HgNb2O6 (space group P42/mnm), at 300 K; ML-r2SCAN+U; volumetric heat capacity at constant volume: 2.56 MJ/(m³ K)
NbSnCrO6 (space group P42nm), at 300 K; ML-r2SCAN+U; volumetric heat capacity at constant volume: 2.71 MJ/(m³ K)
ordered Zn0.5Cd0.5Cu2SnS4 (space group P21/c), at 300 K; ML-DFT-r2SCAN; volumetric heat capacity at constant volume: 1.86 MJ/(m³ K)
Na9NO3 (space group Pm-3m), at 300 K; ML-DFT-r2SCAN; volumetric heat capacity at constant volume: 2.31 MJ/(m³ K)
ordered W0.5Mo0.5SeS (space group Pm), at 300 K; ML-r2SCAN+rVV10; volumetric heat capacity at constant volume: 1.88 MJ/(m³ K)
Lu4N2Te3 (space group C2/m), at 300 K; ML-DFT-r2SCAN; volumetric heat capacity at constant volume: 1.52 MJ/(m³ K)
ZnGeFe4O8 (space group P-1), at 300 K; ML-r2SCAN+U; volumetric heat capacity at constant volume: 3.00 MJ/(m³ K)
SmNd6TbO12 (space group P21/c), at 300 K; ML-DFT-r2SCAN; volumetric heat capacity at constant volume: 2.15 MJ/(m³ K)
RaSi6ON8 (space group Imm2), at 300 K; ML-DFT-r2SCAN; volumetric heat capacity at constant volume: 1.97 MJ/(m³ K)
Co3SiO4F2 (space group Pnma), at 300 K; ML-r2SCAN+U; volumetric heat capacity at constant volume: 2.84 MJ/(m³ K)
Rh2SnGaBa2F16 (space group C2/m), at 300 K; ML-DFT-r2SCAN; volumetric heat capacity at constant volume: 2.54 MJ/(m³ K)
MnNiP4O12 (space group C2/c), at 300 K; ML-r2SCAN+U; volumetric heat capacity at constant volume: 2.15 MJ/(m³ K)
AuAg3Tl4Zr4S16 (space group P-1), at 300 K; ML-DFT-r2SCAN; volumetric heat capacity at constant volume: 1.61 MJ/(m³ K)
TlPO3 (space group Pbcm), at 300 K; ML-DFT-r2SCAN; volumetric heat capacity at constant volume: 1.75 MJ/(m³ K)
Sr3Te2Se (space group I4/mmm), at 300 K; ML-r2SCAN+rVV10; volumetric heat capacity at constant volume: 1.16 MJ/(m³ K)
SrGeS2 (space group Pm), at 300 K; ML-DFT-r2SCAN; volumetric heat capacity at constant volume: 1.62 MJ/(m³ K)
WAlDyO6 (space group Pna21), at 300 K; ML-DFT-r2SCAN; volumetric heat capacity at constant volume: 2.73 MJ/(m³ K)
GaAuF6 (space group R-3), at 300 K; ML-DFT-r2SCAN; volumetric heat capacity at constant volume: 2.78 MJ/(m³ K)
Er2GeSe4 (space group C2/m), at 300 K; ML-r2SCAN+rVV10; volumetric heat capacity at constant volume: 1.54 MJ/(m³ K)
V2HfO5 (space group Cmc21), at 300 K; ML-r2SCAN+U; volumetric heat capacity at constant volume: 2.65 MJ/(m³ K)
MoZnSr2N4 (space group C2/m), at 300 K; ML-DFT-r2SCAN; volumetric heat capacity at constant volume: 2.09 MJ/(m³ K)
FeGaO4 (space group Cmmm), at 300 K; ML-DFT-r2SCAN; volumetric heat capacity at constant volume: 3.19 MJ/(m³ K)
VKTeO6 (space group Ima2), at 300 K; ML-r2SCAN+U; volumetric heat capacity at constant volume: 2.27 MJ/(m³ K)
GdCu2AlCr8S16 (space group P-4m2), at 300 K; ML-r2SCAN+rVV10; volumetric heat capacity at constant volume: 2.06 MJ/(m³ K)